Machine-learning estimates, not calculations

## C2/m Hf2Te(001) on a Fm-3m LaS(100) substrate
ML-r2SCAN+rVV10 results
work of separation: 0.95 J/m²

## P63/mmc TiSe(10-10) on an I4/mcm Pt3Ge(101) substrate
ML-r2SCAN+rVV10 results
work of separation: 2.07 J/m²

## Fm-3m Ag(111) on a R-3 SbI3(01-12) substrate
ML-r2SCAN+rVV10 results
remark: this method failed a lab check: work of separation
work of separation: 0.7 J/m²

## P6/mmm YSi2(10-10) on I-42d CuInS2(110)
ML-r2SCAN+rVV10 results
remark: this method failed a lab check: work of separation
work of separation: 0.75 J/m²

## Fm-3m Ir(100) on an I4/m Zr5Te4(100) substrate
ML-r2SCAN+rVV10 results
work of separation: 3.28 J/m²

## Pm-3m TmTl(110) on a P2/c YTaO4(001) substrate
ML-r2SCAN+rVV10 results
remark: this method failed a lab check: work of separation
work of separation: 1.6 J/m²

## I41/amd WB(001) on a Fddd RuAl2(111) substrate
ML-r2SCAN+rVV10 results
remark: this method failed a lab check: work of separation
work of separation: 3.08 J/m²

## I-43d Cu15Si4(100) on Pm-3m MgAu(110)
ML-r2SCAN+rVV10 results
work of separation: 2.3 J/m²

## R-3m LiPb(11-20) on a Fm-3m TbAs(100) substrate
ML-r2SCAN+rVV10 results
work of separation: 0.88 J/m²

## R-3 MgPdF6(01-12) on Cmc21 Ca3Ti2O7(110)
ML-r2SCAN+rVV10 results
work of separation: 1.21 J/m²

## Fm-3m Ag(100) on P6/mmm YCu5(10-10)
ML-r2SCAN+rVV10 results
work of separation: 2.28 J/m²

## Cmcm SrSn(010) on a P63/mmc Ru(10-10) substrate
ML-r2SCAN+rVV10 results
work of separation: 2.11 J/m²